Learned estimates of DFT results for possibly hypothetical materials (not first-principles results)

With ML-r²SCAN+rVV10 with HSE06 band edges, we obtain for orthorhombic perovskite-type lanthanum scandate (010) with an aluminum (111) overlayer an electron barrier of 2.16 eV.
With ML-HSE06 with spin–orbit coupling, we obtain for the Cd0.8125Zn0.1875Se/CdTe0.3125Se0.6875 interface, coherently strained to (001)-oriented ZnS0.3125Te0.6875 (remark: this method failed a lab check) an electron barrier from the first layer into the second of 0.06 eV.
With an ML model of the study of adsorption in HSE06 (starting from r²SCAN's structures), we obtain for the (01-12) face of V3Ge (space group R3c, no. 161) an adsorption energy of N by HSE06 of -2.66 eV.
Calculations on a cubic potassium hexafluorosilicate (111)/monoclinic AsS2 (100) heterostructure with ML-r²SCAN+rVV10 with HSE06 band edges yield a valence offset (film less substrate) of -4.15 eV.